Surrogate-model predictions

Crystal; Symmetry; Case; Functional; Remark; Result
m-HfO2; -; complex of La on the Hf sublattice and the P_Hf substitutional defect at nearest-neighbour separation; surrogate HSE06; shallow levels aren't counted; transition level for +2/+1 relative to the VBM 0.28 eV
monoclinic ZrO2; P21/c; nearest-neighbor pair of a missing O atom and Mn in place of one Zr atom; estimated HSE06; shallow levels aren't counted; +4/+3 thermodynamic level (from VBM) 0.2 eV